Surrogate-model predictions

According to ML-estimated r2SCAN, In on interstitial sites in the +1 charge state in zinc-blende CdTe has a long-range migration barrier of 0.83 eV.

According to estimated r2SCAN, Re on the Ge site paired with a Ge vacancy in charge state -2 in Ge in Fd-3m (diamond-cubic) has a kinetic barrier to long-range diffusion of 1.46 eV.

According to surrogate r2SCAN, H atom at an interstitial site carrying total charge +1 in In2O3 (bixbyite) has a migration barrier of 0.98 eV.

At the ML-HSE06 level, the interstitial As atom in charge state +1 in bulk 2H-WS2 shows a migration enthalpy of 0.91 eV.